Sc$_6$Mg$_2$C (space group Fm$\bar{3}$m, cubic) by ML-r2SCAN -> compression modulus 63 GPa
(10$\bar{1}$1)-oriented HfCu$_3$Ni$_2$O$_8$ surface (space group P6$_1$22, hexagonal) by ML-r2SCAN+U -> surface energy per unit area 1.34 J/m2
a-Si$_{32}$Sc$_4$O$_{52.6}$N$_{11.5}$ by ML-HSE06 (remark: a learned potential made the glass) -> predicted band gap E$_g$ including band-tail states 4.65 eV
Ru$_2$B$_3$ contact on O-terminated diamond(001) by ML-r2SCAN -> γ$_{int}$ -1.78 J/m2
Zr31VN32 (space group Pm-3m) by ML-r2SCAN -> shear modulus G 161 GPa
amorphous indium yttrium aluminum tantalum oxide (In$_{0.42}$Y$_{0.39}$Al$_{0.12}$Ta$_{0.07}$O$_{1.57}$) by ML-r2SCAN+rVV10 (remark: a learned potential made the glass) -> volumetric mass density 5.99 g/cc
RbThTe$_2$Cl (space group P2$_1$/m, monoclinic), temperature: 300 by ML-r2SCAN+rVV10 -> isotopically pure average lattice thermal conductivity at 300 K (r2SCAN, BTE) 0.87 W/m-K
Nb$_3$Sn(100) on top of Sr$_2$TiO$_4$(001) by ML-r2SCAN+rVV10 with HSE06 band edges (remark: this method failed a lab check) -> φ$_{Bn}$ 0.01 eV
Tl$_5$Ag$_4$Te$_4$ (space group C2/m, monoclinic) by ML-HSE06 -> predicted band gap E$_g$ 0.00 eV
Be2ZnGa3Se2S7 (space group I4/mmm) by ML-HSE06 -> predicted band gap E$_g$ 0.05 eV
ScAl$_7$N$_8$ (space group Cm, monoclinic), zirconium at the scandium position by ML-HSE06 (remark: further charges may be stable) -> trap level E$_t$ − E$_v$ (0/+1) 4.52 eV
Sn$_2$AsSe (space group I4$_1$/amd, tetragonal), Sn_As + As_Sn antisite pair, charge: 0 by ML-r2SCAN -> energy required to interchange two atoms on nearby lattice sites 0.71 eV